Surrogate-model predictions

| Formula | Case | Functional | Result |
|---|---|---|---|
| 4H-SiC | Ge–Mo defect pair (Ge_Si–Mo_C) | surrogate hybrid DFT (HSE06) | association energy (positive means attraction) for neutral pair from neutral constituents 0.12 eV |
| 2H-AlN | vacancy–Ni defect pair (V_N–Niᵢ) | ML-predicted hybrid DFT (HSE06) | association energy (positive means attraction) for V_N⁺¹ + Niᵢ⁰ → (V_N-Niᵢ)⁺¹ 1.19 eV |